Estimated by a model fitted to DFT

## PrOI(001) [P4/nmm] covered by YB2(11-20) [P6/mmm]
surrogate r2SCAN+rVV10 results
remark: this method failed a lab check: work of separation
work of separation: 0.46 J m⁻²

## P-1 Te3SeO8(001) on I41/a SrAu2O4(110)
surrogate r2SCAN+rVV10 results
work of separation: 0.79 J m⁻²